Surrogate-model predictions for known or invented materials (not first-principles results):

crystal & space group & functional & estimated bandgap [eV] \\
\hline
orthorhombic Ti$_{3}$Ga$_{4}$Al & #51 & ML-r2SCAN+rVV10 & 0.0 \\
cubic YCo$_{2}$Al$_{20}$ & #227 & ML-r2SCAN meta-GGA & 0.0 \\
Co3Ni2Te & P63/m & ML-r2SCAN+rVV10 & 0.0 \\
orthorhombic HfO(WO$_{4}$) & #62 & ML-r2SCAN meta-GGA & 3.6 \\
monoclinic Y$_{6}$C$_{2}$NTe$_{3}$ & #12 & ML-r2SCAN meta-GGA & 0.0 \\
orthorhombic Na$_{4}$V$_{2}$SiBr$_{3}$Cl$_{4}$ & #65 & ML-r2SCAN+U+rVV10 & 1.5 \\
Na2SrSiO4 & P21/m & ML-r2SCAN meta-GGA & 4.6 \\
orthorhombic La$_{2}$CuAu & #38 & ML-r2SCAN meta-GGA & 0.0 \\
tetragonal Ba$_{2}$MgAg$_{3}$Sn$_{4}$ & #115 & ML-r2SCAN meta-GGA & 0.0 \\
Hf7Ga & Fm-3m & ML-r2SCAN meta-GGA & 0.0 \\
trigonal Be$_{2}$Al$_{17}$Tl$_{12}$AuSe$_{34}$ & #154 & ML-r2SCAN meta-GGA & 1.7 \\
CoTiW2S6 & Pbcm & ML-r2SCAN+rVV10 & 0.0 \\